1. BaCa5Te6 (C2/m), La_Ba, at the allowed chemical potentials that minimize its formation energy: ML-r2SCAN+rVV10 with HSE06 band edges (remark: further charges may be stable) defect formation energy of the +1 charge state for E_F at the valence band edge -2.1 eV
2. MnCd2Te3 (Cmc21), V_Mn, at the allowed chemical potentials that minimize its formation energy: ML-r2SCAN+rVV10 with HSE06 band edges (remark: further charges may be stable) defect formation energy of the +1 charge state for E_F at the valence band edge 1.5 eV
3. BiTeO4 (C2), S_O, at the allowed chemical potentials that minimize its formation energy: ML-r2SCAN with HSE06 band edges (remark: further charges may be stable) defect formation energy of the +1 charge state for E_F at the valence band edge 3.3 eV
4. SrGeN2 (R-3m), N_i, at the allowed chemical potentials that minimize its formation energy: ML-r2SCAN with HSE06 band edges (remark: further charges may be stable) defect formation energy of the +1 charge state for E_F at the valence band edge 2.6 eV
5. Sr6Sb2AsP (P-1), Te_Sb, at the allowed chemical potentials that minimize its formation energy: ML-r2SCAN+rVV10 with HSE06 band edges (remark: further charges may be stable) defect formation energy of the +1 charge state for E_F at the valence band edge -0.5 eV
6. La2YTaO7 (Cmcm), H_O, at the allowed chemical potentials that minimize its formation energy: ML-r2SCAN with HSE06 band edges (remark: further charges may be stable) defect formation energy of the +1 charge state for E_F at the valence band edge -2.5 eV
7. orthorhombic perovskite YScO3, Zr_Y, at the allowed chemical potentials that minimize its formation energy: ML-r2SCAN with HSE06 band edges (remark: further charges may be stable) defect formation energy of the +1 charge state for E_F at the valence band edge -3.7 eV
8. Ag2CdSiSe2S2 (C2), Cl_S, at the allowed chemical potentials that minimize its formation energy: ML-r2SCAN with HSE06 band edges (remark: further charges may be stable) defect formation energy of the +1 charge state for E_F at the valence band edge 0.0 eV
9. Ga3AlN4 (P-43m), interstitial H, in the growth that favours it most: ML-r2SCAN with HSE06 band edges (remark: further charges may be stable) defect formation energy of the +1 charge state for E_F at the valence band edge 0.0 eV
10. Zn2SnSiP4 (I-4), Ni_Zn, at the allowed chemical potentials that minimize its formation energy: ML-r2SCAN with HSE06 band edges (remark: further charges may be stable) defect formation energy of the +1 charge state for E_F at the valence band edge 0.9 eV
11. Ca4SiP4 (P42/nmc), O_P, at the allowed chemical potentials that minimize its formation energy: ML-r2SCAN with HSE06 band edges (remark: further charges may be stable) defect formation energy of the +1 charge state for E_F at the valence band edge 0.5 eV
12. Y3Cu3Sb4 (I-43d), Mg_Cu, at the allowed chemical potentials that minimize its formation energy: ML-r2SCAN with HSE06 band edges (remark: further charges may be stable) defect formation energy of the +1 charge state for E_F at the valence band edge 1.7 eV